Learned estimates of DFT results for materials that may not exist (not first-principles results).

cadmium zinc sulfide CdZn₃S₄ (space group P-43m), S on the Zn site (SZn)
functional: ML-r2SCAN with HSE06 band edges
remark: further charges may be stable
(-1/0) defect level above the top of the valence band: 1.9 eV

Hg₂OS (space group P2)
functional: ML-r2SCAN+rVV10
B0: 34 GPa

film of rhombohedral SrZrN₂(10-14) on cubic LaNi₂(111)
functional: ML-r2SCAN+rVV10
remark: this method failed a lab check
ideal work of separation: 1.8 J/m^2

amorphous Al78P22 oxide
functional: ML-r2SCAN with HSE06's shift
remark: a learned potential made the glass; this method failed a lab check
estimated Tauc-plot optical bandgap: 6.2 eV

chromium nickel antimonide Cr₂Ni₉Sb (space group P4/mmm)
functional: ML-r2SCAN
shear modulus: 91 GPa

strontium calcium gallium nitride SrCa₂GaN (space group P4/mmm)
functional: ML-r2SCAN+rVV10
shear modulus: 36 GPa

magnesium manganese scandium oxide MgMnScO₄ (space group P4₁22), neutral missing O atom (VO), oxygen chemical potential at its upper limit
functional: ML-r2SCAN+U
E_f: 4.7 eV

TeOF₂ (space group P2₁), 300 K
functional: ML-r2SCAN
κ_lat without phonon-isotope scattering: 1.2 W/m-K